Machine-learning estimates for known or invented materials (not first-principles results)

With ML-DFT (r2SCAN), we obtain for orthorhombic Sr2CaSnP3 (Pnma) an elastic constant C12 of 29 GPa.